ML-r2SCAN+rVV10 gives amorphous Hf oxynitride with 55% N (remark: a learned potential made the glass) a formation energy of -2.6 eV/atom.
ML-r2SCAN+rVV10 gives Si0.79Mg0.21O1.28N0.34 glass (remark: a learned potential made the glass) a formation energy of -2.5 eV/atom.